Surrogate-model predictions:

crystal	symmetry	system	functional	remark	result
glassy germanium-silicon-antimony (9 at.% Ge, 11 at.% Si and 80 at.% Sb)	-	-	ML-r2SCAN+D3	a learned potential made the glass	formation energy per atom (ΔEf) 0.02 eV per atom
glassy SiSbTe3	-	-	ML-r2SCAN+D3	a learned potential made the glass	formation energy per atom (ΔEf) 0.01 eV per atom
Al(001) on TiN(110) (rock salt structure)	-	-	ML-r2SCAN+rVV10	this method failed a lab check	interfacial work of separation 2.63 J m-2
orthorhombic dicobalt silicide (100) contact on orthorhombic zinc silicon nitride (010)	-	-	ML-r2SCAN+rVV10 with HSE06 band edges	this method failed a lab check	electron Schottky barrier 2.57 eV
Y2MgS4	Fd-3m	neutral S vacancy, S-rich	ML-r2SCAN+rVV10	-	formation energy 4.99 eV
K12Na3Ce9V6O38	C2	neutral O vacancy, O-rich	ML-r2SCAN+U	-	formation energy 3.64 eV
C9H17B10NO	P-1	-	ML-r2SCAN+rVV10	-	electron band mass 12.4 m₀
NaCu4O5	I4/m, No. 87	(100) face	ML-DFT-r2SCAN	-	surface energy γ 0.90 J m-2
hexagonal nickel antimonide (0001) contact on cubic sodium fluoride (100)	-	-	ML-r2SCAN+rVV10 with HSE06 band edges	this method failed a lab check	electron Schottky barrier 2.91 eV
Ca2MgPdCd2Au4	C2/m	neutral Ca vacancy, Ca-rich	ML-DFT-r2SCAN	-	formation energy 2.95 eV
AgAlSe2 (silver aluminum selenide)	P6_3/mmc, No. 194	(10-10) face, from the bulk band edges	ML-DFT-HSE06	-	VBM depth below vacuum 6.35 eV
monolayer phosphorene/tungsten disilicide (110) interface	-	-	ML-r2SCAN+rVV10 with HSE06 band edges	this method failed a lab check	electron Schottky barrier 0.50 eV
Bi4Li2O7	P2_1/c, No. 14	phosphorus substitutional on oxygen	ML-DFT-HSE06	further charges may be stable	(0/+1) defect level above the top of the valence band 2.12 eV
HfPtMgAl	F-43m, No. 216	-	ML-DFT-r2SCAN	-	B0 136 GPa
body-centered tetragonal indium(001) contact on tetragonal copper cadmium tin sulfide (001)	-	-	ML-r2SCAN+rVV10 with HSE06 band edges	this method failed a lab check	electron Schottky barrier 0.03 eV
Ca3Zn2Cu3BiB6	I-4m2, No. 119	-	ML-DFT-r2SCAN	-	enthalpy of formation -0.25 eV per atom
Ba2LuO3(O2)	P2_1/c, No. 14	-	ML-r2SCAN, quasi-harmonic to first order	-	r2SCAN-calculated average linear thermal expansivity at T = 300 K 12.9 ppm/°C
BiCoSe2	R-3m, No. 166	-	ML-DFT-r2SCAN	-	plasma frequency 4.68 eV
TbErGa	Pmmn	(010) surface	ML-DFT-r2SCAN	-	E_ads(H) from r2SCAN -1.02 eV
ZnGa14GeN16	P-4m2	-	ML-DFT-r2SCAN	-	ε∞ (r2SCAN) 5.56
NaTi2N3	C2/m	-	ML-DFT-r2SCAN	-	predicted E_gap 0.94 eV
Gd2TaO5	P42/m	at 300 K	ML-DFT-r2SCAN	-	isotopically pure lattice thermal conductivity 4.8 W m⁻¹ K⁻¹
NbFe6Ge6	P6/mmm, No. 191	(10-11) face	ML-DFT-r2SCAN	-	vacuum work function 4.66 eV
KTa0.5Sb0.5O3/La0.5Bi0.5InO3 on NaTa0.25Nb0.75O3(001)	-	-	an ML model of a dielectric-dependent hybrid + SOC	this method failed a lab check	valence-band offset (KTa0.5Sb0.5O3 minus La0.5Bi0.5InO3) -1.49 eV